# Approximate values from a learned model

With ML-r2SCAN+rVV10, we obtain for RbAlTe₂ (space group I4/mcm) a static dielectric constant of 8.2.
Calculations on N vacancy in BaSi6N8 (space group Imm2) with ML-DD-RSH-CAM (remark: further charges may be stable) yield a (+/0) defect level above the top of the valence band of 3.95 eV.
Calculations on Hf₃O₄Te₂ (space group I4/mmm) with ML-r²SCAN yield an estimated bandgap of 0.88 eV.
Calculations on the (110) RbS₂Se₄ surface (space group P-1) with ML-r2SCAN+rVV10 yield a surface energy γ of 0.22 J/m².
With ML-r2SCAN+rVV10, we obtain for Hf₂S(10-12) [P6₃/mmc] covered by Zr₅Al₃C(10-10) [P6₃/mcm] (remark: this method failed a lab check) an ideal work of separation of 3.21 J/m².
With ML-HSE06 with spin–orbit coupling, we obtain for the MgS₀.₂₅Te₀.₇₅/In₀.₈₇₅Ga₀.₁₂₅As heterojunction, coherently strained to (110)-oriented GaAs (remark: this method failed a lab check) a barrier height for electrons going from MgS₀.₂₅Te₀.₇₅ to In₀.₈₇₅Ga₀.₁₂₅As of -0.73 eV.
Calculations on the (112) GdFe₂SiB surface (space group Cmcm) with an ML model of the study of adsorption in HSE06+D4 (starting from r2SCAN's structures) yield a hydrogen adsorption energy E_ads at the HSE06-D4 level of -1.14 eV.
With ML-r2SCAN+rVV10, we obtain for the (111) Y₂CdSe₄ surface (space group Pnma) a surface energy γ of 0.75 J/m².